Estimates, from a fitted model

For each compound: ML-estimated volume modulus [GPa]; ML-estimated volume per atom [Å³]
NP2 | 45.8, 14.97
ReSi22 | 103, 18.58
intermetallic YRh0.25Pd2.75 | 141, 16.95
BiKO6Si2 | 46.3, 14.84
Sr2NiSO6 | 105, 12.11
intermetallic MnCu4 | 120, 12.48
CuNbOSe | 115, 14.80
Fe0.998Mn0.002NdO3 (iron manganese neodymium oxide) | 178, 11.77